Machine-learning estimates, not calculations

β-Ga2O3, Ag on Ga's site next to interstitial Mn by ML-estimated HSE06 (remark: shallow levels aren't counted) -> +2/+1 thermodynamic level (from VBM) 0.83 eV
rhombohedral LaAlO3 (space group R-3c), Ca_La-Re_La complex by ML-HSE06 (remark: shallow levels aren't counted) -> ε(+2/+1) referenced to the valence band edge 1.79 eV
sinoite (Si2N2O), tantalum at a silicon site beside molybdenum substituting for silicon by surrogate HSE06 (remark: shallow levels aren't counted) -> transition level for -2/-3 relative to the VBM 6.54 eV
c-Si, interstitial Mn atom immediately neighbouring Sn on the Si sublattice by surrogate HSE06 (remark: shallow levels aren't counted) -> thermodynamic +1/0 level above the valence band 1.03 eV
tetragonal SrTiO3, 1NN complex of the Mn-on-Ti substitution with interstitial N by surrogate HSE06 (remark: shallow levels aren't counted) -> transition level above valence band (-2/-3) 2.5 eV
diamond, As on C's site next to I on C's site by surrogate HSE06 (remark: shallow levels aren't counted) -> ε(+1/0) above the valence band maximum 2.47 eV
β-Si3N4 (space group P63/m), complex of a single O atom replacing N and one Ta atom in place of a host Si atom at nearest-neighbour separation by ML-predicted HSE06 (remark: shallow levels aren't counted) -> location of ε(-2/-4) above the valence band edge 5.63 eV
Hf0.5Zr0.5O2 in hafnia's polar orthorhombic form, with Hf and Zr in alternate (001) planes, In_Zr substitutional defect and one Ca atom in place of a host Hf atom side by side by surrogate HSE06 (remark: shallow levels aren't counted) -> -1/-3 thermodynamic level (from VBM) 1.45 eV
wurtzite GaN, extra Be atom between lattice sites next to a single Mo atom replacing Ga by estimated HSE06 (remark: shallow levels aren't counted) -> position of the +1/0 level above the VBM 3.13 eV
α-Al2O3, As on the O sublattice and the Cl_O substitutional defect side by side by ML-estimated HSE06 (remark: shallow levels aren't counted) -> position of the +2/+1 level above the VBM 2.43 eV
CaF2 (space group Fm-3m), nearest-neighbor pair of a fluorine vacancy and manganese replacing a calcium atom by estimated HSE06 (remark: shallow levels aren't counted) -> transition level above valence band (+1/0) 6.25 eV
monoclinic ZrO2, nearest-neighbour pair of the Co interstitial and the O vacancy by surrogate HSE06 (remark: shallow levels aren't counted) -> transition level above valence band (+2/+1) 3.47 eV
monoclinic HfO2 (space group P21/c), extra, interstitial lithium atom paired with interstitial lithium by ML-predicted HSE06 (remark: shallow levels aren't counted) -> ε(+2/0) above the valence band maximum 4.99 eV
α-quartz SiO2, substitutional Al on the Si sublattice paired with N in place of one O atom by surrogate HSE06 (remark: shallow levels aren't counted) -> ε(-1/-2) above the valence band maximum 5.37 eV
4H-SiC, B_Si substitution next to a Mn_i interstitial by surrogate HSE06 (remark: shallow levels aren't counted) -> E(+2/+1) − E_VBM 0.57 eV
wurtzite AlN, one N atom in an interstitial position as a nearest neighbour of one C atom in an interstitial position by estimated HSE06 (remark: shallow levels aren't counted) -> position of the +3/+1 level above the VBM 1.1 eV
wurtzite ZnO, complex of substitutional P on the O site and a single Cd atom replacing Zn at nearest-neighbour separation by ML-estimated HSE06 (remark: shallow levels aren't counted) -> (+2/+1) level measured from the valence band maximum 0.56 eV
HfSiO4 (space group I41/amd), nearest-neighbor pair of a Re_Hf substitution and arsenic substituting for hafnium by surrogate HSE06 (remark: shallow levels aren't counted) -> ε(-2/-3) − E_V 5.87 eV
ceria (CeO2) (space group Fm-3m), first-neighbour pair formed by one W atom in place of a host Ce atom and one Ca atom in place of a host Ce atom by surrogate HSE06 (remark: shallow levels aren't counted) -> +2/0 ionization level above the VBM 0.78 eV
cubic InP (space group F-43m), Na on In's site next to P on In's site by ML-HSE06 (remark: shallow levels aren't counted) -> ε(+1/0) referenced to the valence band edge 0.05 eV
Cu2O (space group Pn-3m), vacancy of Cu next to interstitial vanadium (V, which isn't a vacancy) by ML-predicted HSE06 hybrid DFT (remark: shallow levels aren't counted) -> transition level above valence band (+1/0) 1.72 eV
germanium, O substituting for Ge beside In replacing a Ge atom by ML-estimated HSE06 (remark: shallow levels aren't counted) -> transition level above valence band (+1/0) 0.42 eV
zinc-blende SiGe, vacancy on the Ge sublattice with Mg substituting for Si as its nearest neighbour, an ordered alloy by ML-estimated HSE06 (remark: shallow levels aren't counted) -> ε(-1/-2) − E_V 0.57 eV
hexagonal La2O3, nearest-neighbour configuration of the O vacancy and a single C atom replacing O by estimated HSE06 (remark: shallow levels aren't counted) -> ε(+1/0) − E_V 3.13 eV